{"formula": "RbKLi2Se2", "sg": "P4mm", "case": "Li migration by the interstitial mechanism, charge: 1, path: the easiest", "xc": "ML-HSE06 on a learned potential's paths", "migration energy barrier [eV]": 0.32}
{"formula": "CaAl8SnO15", "sg": "C2/m, #12", "xc": "ML-DFT (r2SCAN)", "effective mass of holes [m₀]": 4.2}
{"formula": "a-La0.54Al0.32Lu0.14Ox", "xc": "ML-r2SCAN with HSE06's shift", "remark": "a learned potential made the glass; this method failed a lab check", "predicted Tauc band gap [eV]": 5.37}
{"formula": "Cu3Pd", "sg": "Pm-3m, #221", "case": "interchange of one Pd atom and one Cu atom, charge: 0", "xc": "ML-DFT (r2SCAN)", "energy cost of swapping two nearby atoms [eV]": 0.45}
{"formula": "LaY3H4O4", "sg": "P2_1, #4", "xc": "ML-hybrid DFT (HSE06)", "predicted bandgap energy [eV]": 4.25}
{"formula": "a-Te0.4Se0.36Sb0.18Si0.06", "xc": "ML-DFT (r2SCAN)", "remark": "a learned potential made the glass", "DC dielectric constant": 26.1}
{"formula": "C8H5F3N2O", "sg": "I-42m, #121", "xc": "ML-r2SCAN+rVV10, averaged at 300 K", "direction-averaged hole mass [m₀]": 7.2}
{"formula": "Ca2(HfN2)Br2", "sg": "C2/m", "xc": "ML-hybrid DFT (HSE06)", "predicted bandgap energy [eV]": 3.44}